In place of calculations or measurements, all entries below give a machine-learned model's estimate of what the named method would yield. Some random noise has been added.

Next is the Sb_Si substitutional defect as a nearest neighbour of Sb occupying one Si site in Si, where estimated HSE06 puts the binding energy (cost of moving the two defects far apart, all species neutral) at 0.2 eV.
For the nearest-neighbour configuration of Al on the Si sublattice and the Pd_i defect in Si (Fd-3m), the defect-pair binding energy (all species neutral, positive for attraction) expected from estimated HSE06 is about 1.6 eV.
With exchange and correlation described by estimated HSE06, the association energy (energy released on pairing, with all species neutral) for SiGe, ordered as zinc blende (the real alloy is random) containing N occupying one Si site and substitutional P on the Ge site as nearest neighbours is about 1.3 eV.
For the vacancy-dopant cluster Al2Bi2V in Si (Fd-3m), estimated HSE06 gives the total binding energy (energy released on assembling the neutral cluster from isolated neutral defects) as about 5.8 eV.
System: SiGe (F-43m) containing Sb on the Ge sublattice and Pt at an interstitial site as nearest neighbours; functional: estimated HSE06; neutral-pair binding energy: about 0.6 eV.
If estimated HSE06 is used for a vacancy decorated with one Sn and three C on adjacent substitutional sites in Si, the resulting full dissociation energy (cost of separating the cluster into a vacancy and individual dopants, all neutral) is 2.1 eV.
Checked the estimated HSE06 total association energy (energy released when the vacancy and all dopants come together, all species neutral) for a single As2SnV defect in Si and got 4.23 eV.
Next is Cl substituting for Si adjacent to substitutional Re on the Si site in Si (Fd-3m), where estimated HSE06 puts the binding energy (energy released when two neutral defects form a neutral pair) at 2.2 eV.
Note that the estimated HSE06 interstitial detachment energy (cost of moving the added interstitial far from the cluster, all species neutral) for the N_i defect attached to a vacant site bordered by two Sb in substitutional positions in Ge (Fd-3m) is 2.13 eV.
Next is the Al interstitial directly beside Pt occupying one Ge site in germanium, where estimated HSE06 puts the binding energy (drop in energy from two distant neutral defects to one neutral pair) at about 2.15 eV.
Result for the first-neighbour pair formed by an interstitial B atom and one S atom in an interstitial position in SiGe, estimated HSE06 level, pair stabilization energy (energy saved by combining two neutral defects into a neutral complex): 1.9 eV.
Estimated HSE06 puts the pair binding energy (neutral charge states, negative if unbound) for a pair of adjacent defects in Si (Fd-3m) comprising Sb on a host lattice site and vanadium at a site normally held by Si at 1.4 eV.
System: a dopant-vacancy complex of composition SiZnV in Ge (Fd-3m) (remark: all defects neutral); functional: estimated HSE06; total cluster binding energy: about 0.9 eV.
Q: What is the estimated HSE06 sequential binding energy (energy with which the preformed neutral cluster holds one further neutral interstitial) for a single Hf interstitial held at the SV cluster in Ge? A: 3.7 eV.
The estimated HSE06 data give the pair binding energy for the Ru interstitial in the first coordination shell of Ca on a host lattice site in germanium (remark: all defects neutral) as 2.4 eV.
For the interstitial trapping energy (energy before capture minus energy after, neutral charge states throughout) for germanium containing Ag at an interstitial site attached to a vacant site bordered by one As in substitutional positions, the estimated HSE06 value is 3.6 eV.
